Tl3Sb2ScS6 (C2/m) was studied in ML-r2SCAN+rVV10 shifted to the HSE06 gap, where its efficiency of an ideal solar cell 0.5 μm thick by direct absorption equals 19 %.
Within ML-r2SCAN+U shifted to the HSE06 gap, Fe3ZrO6 (P1) is found to have an efficiency of an ideal solar cell 0.5 μm thick by direct absorption of 20 %.
Within ML-r2SCAN+rVV10 shifted to the HSE06 gap, Zn2In6HgSe12 (P-1) is found to have an efficiency of an ideal solar cell 0.5 μm thick by direct absorption of 27 %.
Ba3SbN (P63/mmc) was studied in ML-r2SCAN+rVV10 shifted to the HSE06 gap, where its efficiency of an ideal solar cell 0.5 μm thick by direct absorption equals 26 %.
KLaW2O8 (I-4) was studied in ML-r2SCAN shifted to the HSE06 gap, where its efficiency of an ideal solar cell 0.5 μm thick by direct absorption equals 0 %.
Within ML-r2SCAN+U shifted to the HSE06 gap, V2W3O14 (P21/m) is found to have an efficiency of an ideal solar cell 0.5 μm thick by direct absorption of 4 %.
Within ML-r2SCAN+rVV10 shifted to the HSE06 gap, C15H22N2 (P21) is found to have an efficiency of an ideal solar cell 0.5 μm thick by direct absorption of 0 %.
In3OBr7 (P3m1) was studied in ML-r2SCAN+rVV10 shifted to the HSE06 gap, where its efficiency of an ideal solar cell 0.5 μm thick by direct absorption equals 1 %.
Ra2CaPoO6 (R-3) was studied in ML-r2SCAN shifted to the HSE06 gap, where its efficiency of an ideal solar cell 0.5 μm thick by direct absorption equals 1 %.
Within ML-r2SCAN shifted to the HSE06 gap, MgCd4CuP4 (Cmmm) is found to have an efficiency of an ideal solar cell 0.5 μm thick by direct absorption of 11 %.
Within ML-r2SCAN+rVV10 shifted to the HSE06 gap, Na3(OH)Te (R3m) is found to have an efficiency of an ideal solar cell 0.5 μm thick by direct absorption of 3 %.
Ca2B2O5 (Pnma) was studied in ML-r2SCAN shifted to the HSE06 gap, where its efficiency of an ideal solar cell 0.5 μm thick by direct absorption equals 0 %.
BaSr2CaS4 (P2/m) was studied in ML-r2SCAN+rVV10 shifted to the HSE06 gap, where its efficiency of an ideal solar cell 0.5 μm thick by direct absorption equals 1 %.
Within ML-r2SCAN shifted to the HSE06 gap, Li2Te3 (C2/m) is found to have an efficiency of an ideal solar cell 0.5 μm thick by direct absorption of 23 %.
Within ML-r2SCAN+rVV10 shifted to the HSE06 gap, KTl2YCl6 (P21/c) is found to have an efficiency of an ideal solar cell 0.5 μm thick by direct absorption of 0 %.
C9H4OF4 (P1) was studied in ML-r2SCAN+rVV10 shifted to the HSE06 gap, where its efficiency of an ideal solar cell 0.5 μm thick by direct absorption equals 0 %.